Estimates, from a fitted model

# ML-estimated highest zone-centre phonon frequency [cm⁻¹]
Sr(BeAs)2: 512
Y4N2O2S: 654
Ag2LiZn(CN)6: 2123
TiSO4: 1172
NaYIn2Br6: 197
Sr10Ta10Cu5O29: 712
MnPS1.86Se1.14: 578
BaZrP2O8: 1194